Values estimated by a neural network for real and hypothetical materials (not simulated directly):

formula & space group & theory & ρ(300 K) [uOhm cm] \\
\hline
SnCuSb & P4/nmm, No. 129 & ML-PBEsol & 17.6 \\
Sc$_4$TaB$_5$ & Immm, No. 71 & ML-r²SCAN & 34.1 \\
Zr2ScCo6 & P6/mmm & ML-PBEsol & 54 \\
Li$_2$PtAl & F-43m, No. 216 & ML-r²SCAN & 7.2 \\
Sr$_5$Si$_3$Ge$_3$ & Cmmm, No. 65 & ML-PBEsol & 74 \\
Sr$_2$Ru$_2$In & P4/mmm, No. 123 & ML-r²SCAN & 24.2 \\
SrRh2SnP & C2221 & ML-r²SCAN & 47 \\
NaSr$_3$Zr$_4$N$_8$ & R-3m, No. 166 & ML-PBEsol & 84 \\
AsHSn & R-3m & ML-r²SCAN & 43.3 \\
V3ZnTc3Ir3 & Pmmm, #47 & ML-r²SCAN & 24.6 \\
HfSi$_5$C$_5$ & C2/m, No. 12 & ML-r²SCAN & 28.9 \\
Zr$_4$GeC$_3$ & P6$_3$/mmc, No. 194 & ML-r²SCAN & 24.5 \\
LaAg3Zn & I4mm & ML-r²SCAN & 31.7 \\
Ni$_7$PSe$_2$ & R-3, No. 148 & ML-PBEsol & 39.2 \\
Hf3Ti2N & C2/m & ML-r²SCAN & 106 \\
Pb$_2$Ge & P-3m1, No. 164 & ML-r²SCAN & 29.4 \\
Sc$_3$C$_2$S & P-3m1, No. 164 & ML-r²SCAN & 23.0 \\
ordered Hf$_{0.8}$Zr$_{0.2}$C & Pmm2, No. 25 & ML-PBEsol with spin–orbit coupling & 15.3 \\
HgPb4 & R-3m & ML-r²SCAN & 33.4 \\
Co$_5$Si$_9$P & P-1, No. 2 & ML-PBEsol & 20.0 \\
Mg$_3$PPd$_3$Au$_8$ & Pmmm, No. 47 & ML-PBEsol with spin–orbit coupling & 16.5 \\
Bi2Ta3S6 & P63/mcm & ML-r²SCAN & 73 \\
Ti$_3$TaC$_3$ & Cmcm, No. 63 & ML-r²SCAN & 36.2 \\
Tb$_6$Zn$_5$Ni$_8$Pb$_3$ & R3c, No. 161 & ML-r²SCAN & 95 \\